the interface of Al0.75In0.25As with In0.6875Ga0.3125As0.5P0.5, (001) orientation, at the in-plane lattice constant of InP was studied in ML-HSE06 + spin-orbit coupling, where its predicted bandgap of the second layer equals 0.9 eV.
B-terminated W2B (001) (CuAl2 structure) with a Cr (110) overlayer was studied in ML-r²SCAN+rVV10 (remark: this method failed a lab check), where its metal–substrate work of adhesion W_a (not exceeding 2σ_metal) equals 4.8 J/m^2.
Within ML-DFT (r2SCAN), Li3WO3F3 (space group R3) is found to have an e⁻ polaron eff. mass of 14 m_0.
Al3As3Be3KLi2P3 (space group Imm2) was studied in ML-r²SCAN+rVV10, where its θ_D (from mean phonon frequency) equals 556 K.
Within ML-DFT (r2SCAN), Bi3IrMg3Rh2 (space group P-62m) is found to have a density of electronic states at ε_F of 0.46 per eV per atom.
Within ML-DFT (r2SCAN), BiPo4Sc2 (space group Cmcm) is found to have an ε″ (interband, 5 eV) of 6.3.
Within ML-hybrid DFT (HSE06), LiORb (space group Pnma) is found to have a predicted direct gap E_g^dir of 4.0 eV.
a-Ti–As–Te (7 at.% Ti, 10 at.% As and 83 at.% Te) was studied in ML-r²SCAN+rVV10 (remark: a learned potential made the glass), where its average atomic coordination equals 3.
S2TeY2 (space group Immm) was studied in ML-r²SCAN+rVV10 and r²SCAN, where its polaronic hole mass equals 0.6 m_0.
Within ML-HSE06 + spin-orbit coupling, the interface of Ga0.875In0.125As with Ga0.0625Al0.9375As, (001) orientation, at the in-plane lattice constant of GaAs0.5625Sb0.4375 is found to have a predicted bandgap of the first layer of 0.7 eV.
Within ML-DFT (r2SCAN), SrCo2Al3 (space group Cmcm) is found to have a vibrational free energy F_vib at T = 50 K of 40 meV per atom.
AuGa2Sr2 (space group C2/m) was studied in ML-DFT (r2SCAN), where its formation energy E_f calculated with spin–orbit coupling (SOC) equals -0.6 eV/atom.